Surrogate-model predictions for materials that may not exist (not first-principles results):

Calculations on BGa2S4 (Cc) (temperature: 300) with ML-r2SCAN+rVV10 yield a lattice contribution to the thermal conductivity at 300 K (directional average, single isotope per element, r2SCAN + BTE) of 3.6 W m⁻¹ K⁻¹.